BaZr2N3 (Pnma), (101) surface by ML-r2SCAN meta-GGA => vacuum work function 1.94 eV
ScPt2Zn(110) (Fm-3m, cubic) by ML-r2SCAN meta-GGA => vacuum work function 4.22 eV